This document contains no calculations or measurements, only machine-learned estimates of what each named method would give. Some random noise has been added.

The binding energy of the complex (neutral pair from neutral constituents, positive if bound) for a manganese–zirconium defect pair (Mn_i–Zr_Si) in zinc-blende SiGe (F-43m, atomically ordered alloy), according to ML-HSE06, is 0.6 eV.
Modelling a hafnium–platinum defect pair (Hf_Si–Pt_i) in diamond cubic elemental silicon with ML-HSE06, one finds that the binding energy of the complex (isolated defects minus complex) for neutral pair from neutral constituents is about 2.7 eV.
The value we adopt for the ML-HSE06 E$_{bind}$ for neutral pair from neutral constituents (energy cost of separating the pair) of a pair made of molybdenum at an interstitial site and a substitutional vanadium impurity in Si is 1.9 eV.
Our ML-HSE06 estimate of the E_b (neutral pair from neutral constituents, positive means attraction) for a nearest-neighbor Al_Ge–Sc_Ge pair in zinc blende Si₀.₅Ge₀.₅ (F4̄3m, ordered arrangement of the alloy atoms) is 0.5 eV.
